Estimated by a model fitted to DFT

ML-predicted r2SCAN+rVV10 gives NdPt2(110) [Fd-3m] with a Ta3S2(010) [Aem2] overlayer a work per unit area to separate the interface into two free surfaces of 1.6 J m⁻².

ML-predicted r2SCAN+rVV10 gives Pmmn TaNi3(001) on Fm-3m Au(110) a work per unit area to separate the interface into two free surfaces of 3.54 J m⁻².